- monoclinic GaYTeO$_{6}$ in Pc: ML-r2SCAN m$_{e}$* 0.46 mₑ
- SrLa6TaNO12 in Cmc21: ML-r2SCAN+U m$_{e}$* 8.2 mₑ
- V2TeRh2SBr10 in P-1: ML-r2SCAN+U+rVV10 m$_{e}$* 4.6 mₑ
- orthorhombic C$_{4}$H$_{4}$MgB$_{10}$ in Pbcn: ML-r2SCAN+rVV10 m$_{e}$* 1.34 mₑ
- tetragonal HgLiAsS$_{4}$ in I-4: ML-r2SCAN m$_{e}$* 0.72 mₑ
- monoclinic AgNaKP in P2$_{1}$/m: ML-r2SCAN+rVV10 m$_{e}$* 0.32 mₑ
- triclinic Cr$_{3}$Cs$_{6}$Te$_{2}$SeO$_{21}$ in P-1: ML-r2SCAN m$_{e}$* 32 mₑ
- trigonal CdMg$_{5}$S$_{6}$ in P31m: ML-r2SCAN+rVV10 m$_{e}$* 0.29 mₑ
- Sr2CeO4 in Pbam: ML-r2SCAN m$_{e}$* 39 mₑ
- PH15C11N6O9 in P-1: ML-r2SCAN, without spin-orbit coupling, over all directions m$_{e}$* 10.6 mₑ
- monoclinic NpAgTl$_{2}$Se$_{4}$ in C2: ML-r2SCAN+rVV10 m$_{e}$* 5.3 mₑ
- monoclinic PdCd$_{7}$Ag$_{16}$Si$_{8}$Se$_{24}$S$_{8}$ in Cm: ML-r2SCAN, without spin-orbit coupling, over all directions m$_{e}$* 1.34 mₑ
- triclinic Ge$_{10}$H$_{8}$FeSe$_{4}$O$_{2}$ in P-1: ML-r2SCAN+rVV10 m$_{e}$* 1.47 mₑ
- orthorhombic CH$_{10}$ScClN$_{2}$O$_{6}$P$_{2}$ in Cmcm: ML-r2SCAN+rVV10 m$_{e}$* 8.4 mₑ
- orthorhombic CoPo$_{2}$IBr$_{3}$ in Cmc2$_{1}$: ML-r2SCAN+rVV10 m$_{e}$* 1.65 mₑ
- monoclinic Eu(CH$_{3}$ON)$_{2}$(HCO$_{2}$)$_{3}$ in C2: ML-r2SCAN m$_{e}$* 31 mₑ